compound  space group  system  functional  result
Zr3NiCu2ZnGe2  Amm2  -  ML-DFT-r2SCAN  interband ε2 (5 eV) 10.1
hexagonal SmNiP  P6$_{3}$/mmc  -  ML-DFT-r2SCAN  reflectance (650 nm) 45.7 %
CaRhGe3  P21/m  -  ML-DFT-r2SCAN  resistivity times mean free path 20.0 ×10⁻¹⁶ Ω m²
tetragonal TcMg$_{2}$Sn  I4$_{1}$/amd  -  ML-DFT-r2SCAN  elastic constant (C11) 145 GPa
monoclinic YLaSn$_{3}$  Cm  -  ML-DFT-r2SCAN  volume 29.0 Å³ per atom
YGdFe2O6  R3  at 300 K  ML-r2SCAN+U  lattice thermal conductivity 5.2 W/(m K)
cubic YMgAgIn  F$\bar{4}$3m  -  ML-DFT-r2SCAN  interband ε2 (3 eV) 16.0
triclinic FrCo$_{3}$(SeO$_{3}$)$_{2}$F$_{6}$  P$\bar{1}$  -  ML-DFT-r2SCAN  Debye temperature of the mean phonon frequency 589 K
monoclinic GeS$_{2}$  P2$_{1}$/c  -  ML-r2SCAN+rVV10  vibrational free energy (1000 K) -344 meV/atom
cubic BaOs$_{4}$Cd$_{12}$  Im$\bar{3}$  -  ML-DFT-r2SCAN  states at Fermi level 0.544 per eV per atom
orthorhombic NdCrSe$_{3}$  Pnma  at a temperature of 300 K  ML-DFT-r2SCAN  lattice thermal conductivity in 100 nm grains 2.46 W/(m K)
triclinic Zr$_{7}$S$_{8}$N$_{4}$  P1  -  ML-DFT-r2SCAN  mean sound speed 3.48 km/s
tetragonal ZrNiRh$_{5}$  P4/mmm  -  ML-DFT-r2SCAN  hydrostatic bulk modulus 229 GPa
triclinic IrNi$_{7}$Si$_{8}$  P$\bar{1}$  -  ML-DFT-r2SCAN  Debye temperature of the mean phonon frequency 497 K
tetragonal TaTi$_{5}$Cu$_{2}$  I4/mmm  -  ML-DFT-r2SCAN  reflectance (450 nm) 51.6 %
Li2YBiN  P4/mmm  -  ML-r2SCAN+rVV10  least unscreened plasma energy over polarisations 2.65 eV
trigonal BaInVO$_{5}$  P3$_{2}$21  -  ML-r2SCAN+rVV10  magnetic moment 0.000 μB per atom
monoclinic Ni$_{3}$Pd$_{4}$Cu  C2/m  -  ML-DFT-r2SCAN  spin polarisation at Fermi level -73 %
rhombohedral Ag$_{6}$TeF$_{12}$  R$\bar{3}$  -  ML-DFT-r2SCAN  states at Fermi level with spin-orbit coupling 0.445 per eV per atom
trigonal Ca$_{2}$Ru$_{6}$In  P$\bar{3}$m1  -  ML-DFT-r2SCAN  least unscreened plasma energy over polarisations 2.40 eV
orthorhombic BaAu$_{4}$Si  Cmcm  -  ML-DFT-r2SCAN  mean interband ε2 from 800 to 2500 nm 40.1
monoclinic Hf$_{2}$ScNbZnO$_{9}$  Cc  -  ML-DD-r2SCANH with spin-orbit coupling  excess of the least direct gap over the band gap by DD-r2SCANH 0.039 eV
tetragonal Cs₂AsBr₅  I4mm  -  ML-DFT-HSE06  estimated least direct gap 3.62 eV
Pnma strontium zirconate (010)/Fm$\bar{3}$m potassium bromide (100)  -  -  ML-r2SCAN+rVV10  interface dipole 0.06 eV